Within ML-r2SCAN, rhombohedral LaTlSb3Au7 in R-3m is found to have a compression modulus of 76 GPa.